Estimates for ideal, clean interfaces

| Compound | Method | Remark | Ideal work of separation (W_sep) [J/m²] |
|---|---|---|---|
| Pm-3m TmTl(100) on Fd-3m MgIn2S4(100) | surrogate r2SCAN+rVV10 | this method failed a lab check: work of separation | 3.23 |
| orthorhombic Si2N2O(110) with a triclinic Ca2V2O7(101) overlayer | surrogate r2SCAN+rVV10 | - | 1.43 |